Machine-learning estimates, not calculations

| compound | symmetry | case | theory | remark | result |
|---|---|---|---|---|---|
| SiC | P63mc | Bi migration by the vacancy mechanism, 4H, on C's site, paired with a vacancy of C, charge -1 | surrogate r2SCAN | - | long-range migration barrier 4.99 eV |
| bixbyite In2O3 | - | Ga_O-Sn_In pair | ML-predicted HSE06 | - | charge-conserving binding energy for Ga_O(-1) + Sn_In(+1) → Ga_O–Sn_In(0) 0.84 eV |
| α-quartz SiO2 | P3221 | 1NN complex of N occupying one O site with Y at a site normally held by Si | ML-HSE06 | shallow levels aren't counted | 0/-1 thermodynamic level (from VBM) 3.54 eV |
| polar orthorhombic HfO2 | - | Ti substituting for Hf paired with a Na atom at an interstitial site | ML-HSE06 | shallow levels aren't counted | thermodynamic charge transition level (0/-1) from the valence band 4.94 eV |